# Neural-network predictions for materials that may not exist (not first-principles results)

We ran ML-HSE06+D3 on CH4Cu3W2O8 (R3m) and found that its predicted bandgap is 1.7 eV.
When a neutral S vacancy in Ga4CuSb4S (P6_3/mmc) (S-rich) is calculated with ML-r2SCAN+rVV10, the energy of formation is 2.8 eV.
When melt-quenched amorphous zinc indium tin oxide (Zn0.61In0.28Sn0.11O1.25) is calculated with ML-r2SCAN+rVV10 (remark: a learned potential made the glass), the Young's modulus (Y) is 103 GPa.
When AgPdYbF6 (silver palladium ytterbium fluoride) (P-31c) is calculated with ML-DFT-HSE06, the high-frequency relative permittivity is 2.7.